## trigonal Ca3 Mg3 Ni7 Ta1 Ti1 (P-3m1, #164)
ML-r²SCAN results
unscreened plasma frequency: 3.14 eV

## Li4ZrF8 (R-3)
ML-r²SCAN results
elastic shear modulus: 26.2 GPa

## monoclinic Cr1 Se4 Te1 (C2/m, #12)
ML-r²SCAN+rVV10 results
estimated band gap E_g: 0.00 eV

## tetragonal Cs2 Ge6 S5 Se10 Ta2 (P4mm, #99), (105) surface plane
ML-r²SCAN results
surface formation energy: 0.20 J m⁻²

## trigonal As1 Nb1 Ni1 O6 (P-31c, #163)
ML-r²SCAN+U results
elastic shear modulus: 77 GPa

## tetragonal intermetallic LaZnCo3 (I4mm, #107)
ML-r²SCAN results
unscreened plasma frequency: 3.15 eV

## trigonal BaMg2P2 (0001) on top of monoclinic Te2O5 (10-1)
ML-r²SCAN+rVV10 results
remark: this method failed a lab check
ideal work of separation: 1.83 J m⁻²

## tetragonal Ti3Ge (110) on top of cubic NbRuSb (100)
ML-r²SCAN+rVV10 results
remark: this method failed a lab check
ideal work of separation: 3.31 J m⁻²

## monoclinic Ba2 Ga1 Ge1 P1 (P21/m, #11)
ML-r²SCAN+rVV10 results
estimated band gap E_g: 0.07 eV

## tetragonal ordered Cd0.5Zn0.5S (I-42d, #122)
ML-HSEsol results
high-frequency relative permittivity: 5.20

## hexagonal WN (0001) on a tetragonal Sm2O2Te (102) substrate, lattice match 3
ML-r²SCAN+rVV10 with HSE06 band edges results
remark: this method failed a lab check; 4f levels left out
Schottky barrier height for electrons: 0.62 eV

## tetragonal Ba2SnMo2N4 (barium tin molybdenum nitride) (P4/mnc, #128), (110) surface plane
ML-r²SCAN results
HCOO adsorption energy (r2SCAN): -2.88 eV

## rhombohedral Ag1 C4 Ga3 O12 (R32, #155)
ML-HSE results
estimated band gap E_g: 4.71 eV

## tetragonal B1 Ga2 Sb3 (I-4m2, #119), C dopant on a Sb site (C_Sb)
ML-r²SCAN+rVV10 with HSE06 band edges results
remark: further charges may be stable
(0/-1) charge transition level above the VBM: 0.00 eV

## Li3CaY3S7 (R3m)
ML-r²SCAN+rVV10 results
K_0: 53 GPa

## V3Ge in contact with Ge (110)
ML-r²SCAN with HSE06 band edges results
remark: this method failed a lab check
Schottky barrier height for electrons: 0.57 eV

## Hf2Au in contact with diamond (100)
ML-r²SCAN results
interface energy per unit area: 2.84 J m⁻²

## fcc Cu (111) on a NaCl-type NaI (100) substrate, lattice match 2
ML-r²SCAN+rVV10 with HSE06 band edges results
remark: this method failed a lab check
Schottky barrier height for electrons: 1.79 eV

## orthorhombic intermetallic Cu6Mo5Rh (Immm, #71)
ML-r²SCAN results
K_0: 216 GPa

## monoclinic ferrous dititanate (C2/c, #15), at a temperature of 300 K
ML-r²SCAN+U results
κ_lat without phonon-isotope scattering: 6.1 W m-1 K-1

## A15 wolfram, dilute Nb impurity
ML-r²SCAN results
heat of solution with respect to the pure elemental solute: 0.05 eV

## Ba4SnSbP2O12 (Cmm2)
ML-r²SCAN+U and HSE06 results
high-frequency relative permittivity: 3.54

## interface of BaTi0.5Hf0.5O3 with CaSn0.25Hf0.75O3, strained to PrScO3 (001)
an ML model of a dielectric-dependent hybrid with spin–orbit coupling results
remark: this method failed a lab check
valence band offset (BaHf0.5Ti0.5O3 relative to CaHf0.75Sn0.25O3): 0.46 eV

## cubic ordered ScIn0.5Al0.5 (Fm-3m, #225), (331) surface plane
ML-r²SCAN results
WF: 3.76 eV